{"compound": "Sn₃NbMn₂Ta₃", "space_group": "I4̄", "method": "ML-r²SCAN", "binding energy per atom relative to free atoms (SOC included) [eV/atom]": 4.97}
{"compound": "Na₃TlP₂O₈", "space_group": "C2/m", "method": "ML-r²SCAN", "binding energy per atom relative to free atoms (SOC included) [eV/atom]": 4.62}
{"compound": "Au₂La₆O", "space_group": "P2₁/c", "method": "ML-r²SCAN", "binding energy per atom relative to free atoms (SOC included) [eV/atom]": 4.76}
{"compound": "Al₁₁AuMg", "space_group": "C2/m", "method": "ML-r²SCAN", "binding energy per atom relative to free atoms (SOC included) [eV/atom]": 3.48}